Estimated by a model fitted to DFT

Crystal; Functional; Work of separation [J/m²]
P-4m2 AlInP2(112) [zincblende (110)] on Cmcm Sr2Ta2O7(010); ML-r²SCAN+rVV10; 1.06
Cmcm TiSi2(021) on Fd-3m LuRh2(100); ML-r²SCAN+rVV10; 3.96